Learned estimates of DFT results for possibly hypothetical materials.

compound	space group	method	R(450 nm) [%]
Hf3Zn6Si2RuRh2	#8	ML-r²SCAN	50.1
MgPd5Zn6	#71	ML-r²SCAN	44.0
ZrIr5Ge	#123	ML-r²SCAN	53.1
NiIr2Sn3	R-3c	ML-r²SCAN	44.9
Hf3Fe5	I4/mmm	ML-r²SCAN	51.3
RuBi4	#88	ML-r2SCAN+rVV10	57.4
Cs2MoNi	P4/mmm	ML-r²SCAN	45.5
Sr5In2Ga5	#12	ML-r²SCAN	50.3
HfMnIn3	#160	ML-r²SCAN	55.4
Mg5CoSi	#44	ML-r²SCAN	64.1
Al2FeCo4Cu6Ni7	#65	ML-r²SCAN	58.3
V2Ru2Ga	#107	ML-r²SCAN	61.1